Approximate values from a learned model for possibly hypothetical materials

formula; symmetry; system; functional; result
(001)-oriented InMnLaS3 surface; P2_1/m; from the bulk band edges; ML-HSE; IP 5.50 eV
Ga3AlP4; P-43m; neutral vacancy on the P sublattice (VP), P-rich; ML-r²SCAN; E_f 4.27 eV